Neural-network predictions (not calculations):

* Ta₃Ti₂Mn₃CrRh₂ (Immm, #71): ML-r2SCAN E_f -0.30 eV per atom